TbSn3Bi5 in R3m / ML-r²SCAN+rVV10 / bulk elastic modulus: 38 GPa